# Learned estimates of DFT results for known or invented materials (not first-principles results)

Crystal  Symmetry  Theory  Mean ε2 over 800–2500 nm (interband only, no Drude term)
tetragonal RhCr₄Zn₅  P4/mmm, no. 123  ML-r²SCAN  29.7
tetragonal CdGaY₆  I4/mmm, no. 139  ML-r²SCAN  32.9
Li7Bi5  C2/m  ML-r2SCAN+rVV10  15.3
monoclinic ZnB₆P₂Pt₈Au₃  C2/m, no. 12  ML-r²SCAN  30.7
tetragonal Sn₂CoLa₄  I4̄2d, no. 122  ML-r²SCAN  28.5
trigonal Ga₂Cu₃TiC₂  P3m1, no. 156  ML-r²SCAN  31.0
monoclinic AlBaN  C2/m, no. 12  ML-r2SCAN+rVV10  8.9
orthorhombic Zn₅AlSr₁₀O₃  Cmmm, no. 65  ML-r²SCAN  23.0
Pt2Zn5Al5  Im-3m  ML-r²SCAN  35.6
tetragonal IrAl₃Mg₄  I4/mmm, no. 139  ML-r²SCAN  46.0
monoclinic BiIn₆Mg  C2/m, no. 12  ML-r²SCAN  82.9
cubic Pt₉NiZn₂Tb₄  F4̄3m, no. 216  ML-r²SCAN  46.9
Sc2Mg4In3  Cmce  ML-r²SCAN  48.5
Y2Pd3Cu  R-3m  ML-r²SCAN  38.8
orthorhombic Zn₅YSi₆  Cmmm, no. 65  ML-r²SCAN  53.9
tetragonal PtRhIr₂  P4mm, no. 99  ML-r²SCAN  93.0